Estimated by a model fitted to DFT

At the surrogate r²SCAN+rVV10 level, I4/mmm Ca4P2O(001) on R-3m KLaO2(0001) shows an interface separation energy of 0.2 J/m^2.
According to surrogate r²SCAN+rVV10, a Pm-3m TbZn(110)/F-43m AlSb(110) stack (remark: this method failed a lab check: work of separation) has an interface separation energy of 1.7 J/m^2.
At the surrogate r²SCAN+rVV10 level, an I4/mcm Zr$_{2}$Si(001)/Pm-3n Mo$_{3}$Si(100) stack shows an interface separation energy of 4.9 J/m^2.
According to surrogate r²SCAN+rVV10, a P6$_{3}$/mmc MoTe$_{2}$(0001)/R-3m Ba$_{2}$PCl(0001) stack has an interface separation energy of 0.2 J/m^2.
According to surrogate r²SCAN+rVV10, a P6$_{3}$/mmc Pt$_{2}$B(0001)/P6$_{3}$/mmc WSe$_{2}$(0001) stack (remark: this method failed a lab check: work of separation) has an interface separation energy of 0.7 J/m^2.
According to surrogate r²SCAN+rVV10, a Fm-3m ZrB$_{12}$(111)/Pm-3m ThTe(111) stack has an interface separation energy of 4.1 J/m^2.
At the surrogate r²SCAN+rVV10 level, a P6$_{3}$/mmc Pt$_{2}$Si$_{3}$(0001)/Fm-3m Ni(111) stack shows an interface separation energy of 4 J/m^2.
At the surrogate r²SCAN+rVV10 level, a Fm-3m LaSe(100)/I4/mmm NbPd$_{3}$(001) stack shows an interface separation energy of 2.1 J/m^2.